README: all listed values are machine-learned estimates of what the stated method would give and should not be cited as calculations or measurements. Some random noise has been added.

The relaxed separation work (lower of the values for leaving the impurity on the film or on the substrate) for Pd(111) bonded to rock salt-type TiN(001) with a sheet density of 3.4e14 S atoms per cm² in between (remark: not checked against measurements), according to ML-predicted r2SCAN, is 1.3 J/m².
The table lists the ML-predicted r2SCAN segregation energy (final minus initial energy as the dopant leaves the semiconductor interior for the best interface site) for interstitial vanadium placed at the EuSi2-on-Si(110) interface (remark: an idealized interface) as about -2.2 eV.
For the Au(001)/WB(112) (α-MoB structure) junction incorporating C at 13.0 atoms per nm² (remark: not checked against measurements), the relaxed work of separation (cost per unit area of detaching the film, with the impurity on the more favourable face) at the ML-predicted r2SCAN level of theory is 1.12 J/m2.
Property: interfacial segregation energy; system: an interface between NiSi2 and SiGe(110) containing a substitutional S atom (remark: an idealized interface); ML-predicted r2SCAN value: -1.52 eV.
This section concerns the Se-on-Ge substitution at the interface of Pd2Si on Ge(111) (remark: an idealized interface), whose segregation energy (energy change on moving the dopant from inside the semiconductor to its most stable interface site) in ML-predicted r2SCAN is about -1.9 eV.
Applied to interstitial S trapped by the vacancy-centred Sn3V cluster in silicon, ML-predicted HSE06 gives the incremental binding energy (separate cluster and interstitial minus the combined complex, all neutral) as 3.68 eV.
According to ML-predicted HSE06, the binding energy (neutral pair relative to its separate neutral parts, positive if bound) for the nearest-neighbour configuration of Br occupying one Sb site and the C-on-Ga substitution in zinc-blende GaSb equals 0.9 eV.
Result for interstitial Li and a single Te atom replacing O in adjacent positions in the crystalline InGaZnO4, with Ga and Zn ordered in rows lattice, ML-predicted HSE06 level, binding energy (energy released when two neutral defects form a neutral pair): about -0.65 eV.
